Estimates, from a fitted model

ML-estimated static dielectric constant ε(0)
ZnGeSb2 16.8
HfTa2MgO8 22.0
Li2MgMoO4 12.7
CaH4N6C4O2 5.4
Ca2MnGe2O7 11.5
Mg3LiNbO6 13.5
CuAlN2 12.1
BaHf4Ga4As6O30 10.1